| Crystal | Space group | Theory | Result |
|---|---|---|---|
| La₂PdV₃Te₄ | P4̄m2 | ML-r2SCAN | Poisson's coefficient ν 0.314 |
| Ca₂MnAs₂ | Cmc2₁ | ML-HSE06 | reflectance R (hν < Eg) 0.232 |